Output of a DFT surrogate.

formula  space group  case  method  remark  result
Ca2TiSe4  Fd-3m, No. 227  temperature: 300  ML-r²SCAN+rVV10  -  mean lattice thermal conductivity with one isotope of each element at 300 K by the Boltzmann equation in r2SCAN 3 W/(m K)
ScP  P42mc, No. 105  -  ML-r2SCAN  -  bulk modulus 98 GPa
RbMn3FeO8  Pm, No. 6  -  ML-HSE06  -  predicted band gap 2.8 eV
amorphous Te-Sn-Se (28 at.% Sn and 19 at.% Se, balance Te)  -  -  ML-r2SCAN  a learned potential made the glass  static dielectric constant 34
Dy16MgTlB5O35  P-1, No. 2  temperature: 300 K  ML-r2SCAN  -  isotopically pure lattice thermal conductivity 2.4 W/(m K)
K3SrPu2O9  P-3, No. 147  -  ML-HSE06  -  predicted band gap 2.4 eV
Pd2H3  P2, No. 3  -  ML-r2SCAN  -  energy of formation 0.0 eV/atom
Ag3CoF7  Cmmm  -  ML-HSE06  -  predicted band gap 0.0 eV
Si3PCl  P21/m, No. 11  -  ML-HSE06+D3  -  energy of formation -0.3 eV/atom
PaNp2O6  Immm, No. 71  (121) face  ML-r2SCAN  -  surface energy 1.0 J/m2
amorphous SiO2/HfO2 stack with a layer of polonium oxide  -  -  ML-r2SCAN  a learned potential made the glass; this method failed a lab check; the HfO2 is largely crystalline  threshold shift -0.84 V
amorphous Ge-Ca (24 at.% Ca, balance Ge)  -  -  ML-r2SCAN  a learned potential made the glass  density 4.5 g/cm³